Estimates for ideal, clean interfaces

## Mg (10-10) on Sc2C (01-11)
ML-predicted r2SCAN+rVV10 results
interfacial work of separation: 1.6 J/m2

## Nb5Ge3 (101) on MgBe2N2 (0001)
ML-predicted r2SCAN+rVV10 results
remark: this method failed a lab check: work of separation
interfacial work of separation: 1.8 J/m2

## BaNb2O6 (010) on GaSb (110)
ML-predicted r2SCAN+rVV10 results
interfacial work of separation: 0.7 J/m2

## TaB2 (0001) on GaGeTe (0001)
ML-predicted r2SCAN+rVV10 results
remark: this method failed a lab check: work of separation
interfacial work of separation: 1.2 J/m2

## Hf2S (0001) on PdHg (111)
ML-predicted r2SCAN+rVV10 results
interfacial work of separation: 3.7 J/m2

## Mo (111) on Ru (0001)
ML-predicted r2SCAN+rVV10 results
interfacial work of separation: 4.9 J/m2

## TmTl (100) on NiGe (001)
ML-predicted r2SCAN+rVV10 results
interfacial work of separation: 3.2 J/m2

## V6Si5 (010) on Cu (110)
ML-predicted r2SCAN+rVV10 results
interfacial work of separation: 3.3 J/m2

## film of Ca (001) on rhombohedral oxyfluoride-type YOF (0001)
ML-predicted r2SCAN+rVV10 results
remark: this method failed a lab check: a work of adhesion's change between two substrates
interfacial work of separation: 0.6 J/m2

## CuSe2 (101) on Ir2P (100)
ML-predicted r2SCAN+rVV10 results
interfacial work of separation: 3 J/m2

## Co2MnSn (110) on Cu2O (110)
ML-predicted r2SCAN+rVV10 results
remark: this method failed a lab check: work of separation
interfacial work of separation: 2.2 J/m2

## Pnma Pt2Ge3(201) on Ccce AuSn4(010)
ML-predicted r2SCAN+rVV10 results
interfacial work of separation: 1.3 J/m2

## TaSb2 (20-1) on TiSe2 (0001)
ML-predicted r2SCAN+rVV10 results
interfacial work of separation: 0.4 J/m2

## MgSc2S4 (110) on Ga2Se3 (010)
ML-predicted r2SCAN+rVV10 results
interfacial work of separation: 0.7 J/m2

## P63/mmc La(0001) on Fd-3m Si(111)
ML-predicted r2SCAN+rVV10 results
remark: this method failed a lab check: work of separation
interfacial work of separation: 3.3 J/m2

## Pt3Ge2 (001) on BaO (100)
ML-predicted r2SCAN+rVV10 results
remark: this method failed a lab check: work of separation
interfacial work of separation: 1.1 J/m2

## Sn (110) on rhombohedral Al2O3 (0001)
ML-predicted r2SCAN+rVV10 results
remark: this method failed a lab check: work of separation
interfacial work of separation: 0.7 J/m2

## Pt (111) on ThRh3 (111)
ML-predicted r2SCAN+rVV10 results
interfacial work of separation: 4 J/m2

## NbAs (001) on ZnV2O6 (10-1)
ML-predicted r2SCAN+rVV10 results
remark: this method failed a lab check: work of separation
interfacial work of separation: 2.6 J/m2

## KZnF3 (110) on YScO3 (001)
ML-predicted r2SCAN+rVV10 results
interfacial work of separation: 2.3 J/m2

## film of Zr (0001) on ζ-Fe2N-type W2C (111)
ML-predicted r2SCAN+rVV10 results
remark: this method has passed no lab check, and failed one on pairs that react
interfacial work of separation: 4.4 J/m2

## Tc (0001) on Be (10-11)
ML-predicted r2SCAN+rVV10 results
interfacial work of separation: 4.5 J/m2

## SnO (001) on NaMgF3 (101)
ML-predicted r2SCAN+rVV10 results
interfacial work of separation: 0.3 J/m2

## Au (111) on NdS (100)
ML-predicted r2SCAN+rVV10 results
interfacial work of separation: 1.8 J/m2